Surrogate-model predictions

We ran estimated r2SCAN+rVV10 on the Be(0001)/Al₂SiO₅(101) interface (remark: this method failed a lab check: a work of adhesion's change between two substrates) and found that its work of separation is 1 J/m².
When Ca(111) (Fm3̄m) covered by CuAu(110) (P4/mmm) is calculated with estimated r2SCAN+rVV10, the work of separation is 2.6 J/m².
When Zr₂Si(211) (I4/mcm) covered by Cu(100) (Fm3̄m) is calculated with estimated r2SCAN+rVV10, the work of separation is 3.1 J/m².
When P63/mmc La(0001) on P42/mnm TaO2(101) is calculated with estimated r2SCAN+rVV10, the work of separation is 2.1 J/m².
When KF(100) (Fm3̄m) covered by Ni(100) (Fm3̄m) is calculated with estimated r2SCAN+rVV10 (remark: this method failed a lab check: work of separation), the work of separation is 0.4 J/m².
We ran estimated r2SCAN+rVV10 on Pt₂B(0001) (P6₃/mmc) covered by Ru(101̄0) (P6₃/mmc) and found that its work of separation is 4.3 J/m².
We ran estimated r2SCAN+rVV10 on AlSb(110) (F4̄3m) covered by BiO₂(111̄) (C2/c) and found that its work of separation is 2 J/m².
We ran estimated r2SCAN+rVV10 on P63/mmc LiNbO2(0001) on Pnma LaYO3(110) and found that its work of separation is 1.4 J/m².
We ran estimated r2SCAN+rVV10 on Zr(0001) (P6₃/mmc) covered by Cs(110) (Im3̄m) and found that its work of separation is 0.8 J/m².
When Im-3m Ir3Ge7(110) on P63/mmc Tc(0001) is calculated with estimated r2SCAN+rVV10, the work of separation is 3.5 J/m².
When YSe(100) (Fm3̄m) covered by ZrGe₂(010) (Cmcm) is calculated with estimated r2SCAN+rVV10, the work of separation is 2 J/m².
We ran estimated r2SCAN+rVV10 on MgBr₂(0001) (P3̄m1) covered by RbTbSe₂(101̄1) (R3̄m) and found that its work of separation is 0.2 J/m².
We ran estimated r2SCAN+rVV10 on LaOBr(001) (P4/nmm) covered by HfN(100) (Fm3̄m) (remark: this method failed a lab check: work of separation) and found that its work of separation is 0.6 J/m².
We ran estimated r2SCAN+rVV10 on K₃AuO(110) (Pm3̄m) covered by LaZn(110) (Pm3̄m) (remark: this method failed a lab check: work of separation) and found that its work of separation is 1.3 J/m².
We ran estimated r2SCAN+rVV10 on NiSi₂(110) (Fm3̄m) covered by CoB(210) (Pnma) and found that its work of separation is 3.5 J/m².
We ran estimated r2SCAN+rVV10 on the TiN(001)/CdF₂(111) interface (remark: this method failed a lab check: a work of adhesion's change between two substrates) and found that its work of separation is 1.1 J/m².